Approximate values: calculated results with some random noise added.

Entry for migration of the S_O–V_O pair in lanthanum oxide (La2O3) (No. 164, hexagonal, net charge 0) (remark: At the highest saddle the closed shell isn't the lowest electronic state; In r2SCAN a state with 2 unpaired electrons is lower at the lowest form or the saddle, and no path was calculated in it): approximate DFT-r2SCAN upper bound on the migration barrier (in all three dimensions) = 3.12 eV.
Next is migration of the Ru_Ti–V_Ti pair in titanium silicide (TiSi2) (No. 70, C54), where approximate DFT-r2SCAN puts the upper bound on the migration barrier (in all three dimensions) at about 4.75 eV.
System: helium hopping between interstitial positions in GeO2 (No. 152, α-quartz, net charge 0); functional: approximate DFT-r2SCAN; upper bound on the migration barrier (in all three dimensions): about 0.97 eV.
The approximate DFT-r2SCAN number for the upper bound on the migration barrier (within the (0 1 0) plane) of La migration by the interstitial mechanism in HfO2 (Pca21, polar orthorhombic, charge +3) (remark: In r2SCAN a form with the displaced host atom further from the guest, or the host further rearranged, lies up to 0.3 eV below the lowest compact form; The r2SCAN search in 96 sites also met a path whose top is at only about 2.9 eV) is about 3.45 eV.
Result for phosphorus hopping between interstitial positions in hafnium oxide (HfO2) (No. 29, polar orthorhombic, net charge +5), approximate DFT-r2SCAN level, upper bound on the migration barrier (within the (0 1 0) plane): about 2.44 eV.
For P migration by the interstitial mechanism in ZrSiO4 (I41/amd, zircon-type, charge +5) (remark: r2SCAN's barrier changed by -0.30 eV from the smaller supercell to the larger, so it may not be converged in the cell's size; In r2SCAN a form with the displaced host atom further from the guest, or the host further rearranged, lies up to 0.6 eV below the lowest compact form), approximate DFT-r2SCAN gives the upper bound on the migration barrier (in all three dimensions) as about 1.53 eV.
With exchange and correlation described by approximate DFT-r2SCAN, the upper bound on the migration barrier (in all three dimensions) for iron hopping between interstitial positions in zinc oxide (ZnO) (No. 186, wurtzite, triply positive, unpaired electrons: 5) (remark: In r2SCAN a form with the displaced host atom further from the guest, or the host further rearranged, lies up to 0.3 eV below the lowest compact form) is about 1.4 eV.
The upper bound on the migration barrier (in all three dimensions) for lithium hopping between interstitial positions in lanthanum oxide (La2O3) (No. 164, hexagonal, singly positive) (remark: The lowest form's or the saddle's largest moves, in the smaller cell and then in HSE06, add up to over 0.8 Å, so HSE06's value is less sure), according to approximate DFT-r2SCAN, is about 1.7 eV.
For carbon hopping between interstitial positions in Co (No. 194, hcp), the upper bound on the migration barrier (in all three dimensions) expected from approximate DFT-r2SCAN is about 1.9 eV.
Using approximate DFT-r2SCAN, we find that the upper bound on the migration barrier (within the (1 -1 0) plane) for Hf migration by the vacancy mechanism in GeO2 (P42/mnm, rutile, on Ge's site, paired with a vacancy of Ge, charge -4) is about 3.22 eV.
For a system consisting of S migration by the interstitial mechanism in YF3 (Pnma, orthorhombic, charge -2), the approximate DFT-r2SCAN upper bound on the migration barrier (in all three dimensions) is about 1.2 eV.
When Zn migration by the vacancy mechanism in GaN (P63mc, wurtzite, on Ga's site, paired with a vacancy of Ga, charge -4) (remark: The guest and the vacancy have formal charges of one sign, so they may repel, and be kept together only by the definition) is treated with approximate DFT-r2SCAN, the upper bound on the migration barrier (in all three dimensions) is 2.4 eV.
